A fitted model's guesses for real and hypothetical materials (not simulated directly)

Formula	Functional	Energy per unit area to separate the interface into unrelaxed slabs [J/m^2]
Zn (0001) contact to 1L-WSe2	ML-r2SCAN+rVV10	0.43
HfN (100) contact to 1L-PdSe2	ML-r2SCAN+rVV10	3.71
PdBi2 contact to 1L-MoSe2	ML-r2SCAN+rVV10	0.36
TiN (100) contact to 1L-WSi2N4	ML-r2SCAN+rVV10	0.46
monolayer α-In2Se3 (octahedral In down) on Ru(10-10)	ML-r2SCAN+rVV10	3.99
ZrSiTe contact to 1L-Bi2Te3	ML-r2SCAN+rVV10	0.27
graphite contact to 1L-BiOCl	ML-r2SCAN+rVV10	0.25
monolayer SnS on TiC(100)	ML-r2SCAN+rVV10	0.70
Ta (110) contact to 1L-WSSe (Se side down)	ML-r2SCAN+rVV10	1.40
TaSe2 contact to 1L-phosphorene	ML-r2SCAN+rVV10	0.30
Fe (110) contact to 1L-GaS	ML-r2SCAN+rVV10	1.14
monolayer GaTe on ZrN(100)	ML-r2SCAN+rVV10	1.00
HfSiS contact to 1L-ZrNCl	ML-r2SCAN+rVV10	0.24
Mo (111) contact to 1L-α-In2Se3 (octahedral In down)	ML-r2SCAN+rVV10	4.28
monolayer GeS on Cu(111)	ML-r2SCAN+rVV10	1.14
Cd (0001) contact to 1L-ZrSe3	ML-r2SCAN+rVV10	0.80
Ag (110) contact to 1L-Bi2Se3	ML-r2SCAN+rVV10	0.84
HfSiS contact to 1L-WSSe (Se side down)	ML-r2SCAN+rVV10	0.30
monolayer PtSe2 on NiSi2(111)	ML-r2SCAN+rVV10	0.72
monolayer MoSe2 on Cu(100)	ML-r2SCAN+rVV10	0.99
Ni (110) contact to 1L-PdS2	ML-r2SCAN+rVV10	2.57
monolayer WSSe (S side down) on Rh(111)	ML-r2SCAN+rVV10	1.43
monolayer WSe2 on VN(100)	ML-r2SCAN+rVV10	0.53
Sc (0001) contact to 1L-PdS2	ML-r2SCAN+rVV10	6.79
TiC (100) contact to 1L-ZrS3	ML-r2SCAN+rVV10	0.43
NiTe2 contact to 1L-PtSe2	ML-r2SCAN+rVV10	0.32
ZrSiTe contact to 1L-ZrS2	ML-r2SCAN+rVV10	0.26
Cr (100) contact to 1L-SnO	ML-r2SCAN+rVV10	2.53
Pt (100) contact to 1L-BiOI	ML-r2SCAN+rVV10	0.97
monolayer ZrS2 on Cr(110)	ML-r2SCAN+rVV10	2.90
monolayer h-BN on Ru(10-11)	ML-r2SCAN+rVV10	0.66
Mg (0001) contact to 1L-MoS2	ML-r2SCAN+rVV10	0.64